# Learned estimates of DFT results for real and hypothetical materials (not simulated directly)

Task: estimate the ML-r2SCAN+rVV10 result for monolayer Bi2Se3 on an Al(110) electrode.
Answer: ideal work of separation (unrelaxed) 1.12 J m-2

Q: What does ML-r2SCAN+U and HSE06 give for AlCrCu3O12Y5 (P-3m1)?
A: The total (electronic + ionic) dielectric constant is 12.4.

Q: What does an ML model of the study of adsorption in HSE06 (starting from r2SCAN's structures) give for the (0001) InPrTe2 surface (R-3m)?
A: The E_ads(N) from HSE06 is 1.65 eV.

Task: estimate the ML-r2SCAN+rVV10 result for SiTe2 (P1) (at 300 K).
Answer: isotopically pure lattice thermal conductivity 1.43 W m-1 K-1

Task: estimate the ML-HSE06 result for Ca23Ge4O32Pd (Cmmm).
Answer: estimated bandgap energy 2.85 eV

Q: What does ML-r2SCAN and r2SCAN+rVV10 give for NaS2Y (I-43m)?
A: The total (electronic + ionic) dielectric constant is 12.8.

Q: What does ML-r2SCAN+rVV10 with HSE06 band edges give for the cubic FeS2(100)/cubic BaSnO3(110) interface?
A: The valence band offset E_v(FeS2) − E_v(BaSnO3) is 1.56 eV.

Task: estimate the ML-r2SCAN+D3 result for a-Ge0.34As0.15Te0.09Se0.42 (remark: a learned potential made the glass).
Answer: formation energy E_f -0.07 eV/atom

Task: estimate the ML-r²SCAN result for the MoPt2Si3/N-terminated diamond(110) contact.
Answer: areal energy density of the interface 4.90 J m-2

Q: What does ML-r²SCAN give for the (20-21) B5Mg2RuTaTi surface (P-62m)?
A: The surface energy is 2.30 J m-2.

Task: estimate the ML-r2SCAN+rVV10 result for Fe(110) on WSi2(101) (molybdenum disilicide structure) (remark: this method failed a lab check).
Answer: work of separation W_sep 4.23 J m-2

Q: What does ML-PBEsol+U give for AsCaFMn (P4/nmm)?
A: The total (electronic + ionic) dielectric constant is 16.6.

Task: estimate the ML-r²SCAN result for an isolated Ru solute atom in Ti (P6/mmm).
Answer: heat of solution with respect to the pure elemental solute -0.37 eV

Task: estimate the ML-r2SCAN+rVV10 with HSE06 band edges result for Tl(0001) bonded to Zr-terminated CaZrO3(010) (orthorhombic perovskite type).
Answer: E_c − E_F at the interface 1.99 eV

Task: estimate the ML-r2SCAN+rVV10 result for a-Ti0.45Ba0.28Ga0.27O1.585 (remark: a learned potential made the glass).
Answer: elastic modulus (E) 72 GPa

Task: estimate the ML-r²SCAN result for a-Al2O3 with a crystalline MoOs metal gate, interfacial oxygen 7 nm⁻² (remark: a learned potential made the glass; this method failed a lab check).
Answer: Φ_m,eff 5.36 eV

Task: estimate the ML-r2SCAN+rVV10 result for monolayer HfS2 on a CoSi2(111) electrode.
Answer: ideal work of separation (unrelaxed) 0.40 J m-2

Task: estimate the ML-r²SCAN result for a neutral O vacancy (VO) in CsO3Rh (P63/mmc) (O-rich conditions).
Answer: formation enthalpy 1.44 eV

Task: estimate the ML-r2SCAN+rVV10 result for a-Y0.51Zn0.49O1.255 (remark: a learned potential made the glass).
Answer: ΔE_f -2.81 eV/atom

Task: estimate the ML-r2SCAN+rVV10 with HSE06 band edges result for a film of hexagonal Nb4AlC3(0001) on orthorhombic LaAsTe(001) (remark: this method failed a lab check).
Answer: E_c − E_F at the interface -0.02 eV

Q: What does ML-DD-RSH-CAM give for an interstitial H atom (H_i) in AlAs8In7 (F-43m) (remark: further charges may be stable)?
A: The charge-state transition level (+1/0) referenced to the VBM is 0.73 eV.

Task: estimate the ML-r²SCAN result for a-Si0.49Al0.29Ti0.11B0.11O1.8 (remark: a learned potential made the glass).
Answer: static dielectric constant 5.51

Task: estimate the ML-r²SCAN result for MgInBO4 (Pnma).
Answer: estimated bandgap energy 3.81 eV

Task: estimate the ML-r2SCAN+rVV10 result for amorphous Al35Si33Ge26P6 oxide (remark: a learned potential made the glass).
Answer: volumetric mass density 2.89 g/cm^3

Q: What does ML-r2SCAN with HSE06 band edges give for a Sr-on-In substitution (SrIn) in AlInN2 (Pmc21) (remark: further charges may be stable)?
A: The charge-state transition level (0/-1) referenced to the VBM is 0.80 eV.

Task: estimate the ML-HSE06+SOC result for Al0.125Ga0.875As0.375P0.625/GaP0.125As0.875, (110) orientation, at the in-plane lattice constant of GaAs (remark: this method failed a lab check).
Answer: valence band offset E_v(Al0.125Ga0.875As0.375P0.625) − E_v(GaAs0.875P0.125) -0.22 eV

Task: estimate the ML-r2SCAN with HSE06's shift result for a-Si0.69La0.19Mg0.12O1.785 (remark: a learned potential made the glass; this method failed a lab check).
Answer: estimated Tauc bandgap E_g 6.62 eV

Task: estimate the ML-r²SCAN result for the (151) surface of Ta8MoGa2Ge (Cccm).
Answer: work function φ 3.99 eV

Task: estimate the ML-r²SCAN result for Au2GeMgTe4 (I-42m).
Answer: intraband plasma frequency 0.80 eV

Task: estimate the ML-r2SCAN+rVV10 result for a-Ge0.28Te0.35Se0.37 (remark: a learned potential made the glass).
Answer: ΔE_f -0.07 eV/atom

Task: estimate the ML-r²SCAN result for the a-SiO2/a-HfO2 interface with Mg–Sr oxide interlayer (cation ratio 50:50, total cation dose 10.9×10¹⁴ cm⁻²) (remark: a learned potential made the glass; this method failed a lab check; the HfO2 is largely crystalline).
Answer: shift in threshold voltage -0.820 V

Q: What does ML-r²SCAN give for the (1 1 2) Ga5PdRu4 surface (P4/mmm)?
A: The surface energy is 1.79 J m-2.